These calculated values have been blurred a little, so none is exact

Arsenic substituting for nitrogen next to boron substituting for gallium in wurtzite GaN was studied in approximate HSE06, where its equilibrium binding energy at the conduction band's bottom equals 1.19 eV.